Predictions of a model fitted to DFT for possibly hypothetical materials.

compound  space group  method  v$_{F}$,rms [×10⁵ m/s]
LaPt$_{4}$Sn$_{12}$  Im$\bar{3}$  ML-r2SCAN meta-GGA  4.61
Sr2Ta5O9  P4/mmm  ML-r2SCAN meta-GGA  6.32
Cs$_{3}$Ba$_{2}$SiAg$_{14}$Cl$_{33}$  P$\bar{3}$m1  ML-r²SCAN+rVV10  1.90
Ti$_{3}$Nb$_{3}$CuGa$_{2}$  P$\bar{6}$2m  ML-r2SCAN meta-GGA  2.58
Li$_{4}$Pr$_{3}$In$_{2}$Si$_{6}$Ru$_{3}$  P2$_{1}$/m  ML-r2SCAN meta-GGA  3.56
KLiSn  Cmcm  ML-r2SCAN meta-GGA  5.47
Hf2ZrMn  Cmcm  ML-r2SCAN meta-GGA  2.51
Sr$_{5}$Al$_{6}$Ga$_{2}$Ge$_{4}$W$_{4}$  C2/m  ML-r2SCAN meta-GGA  3.37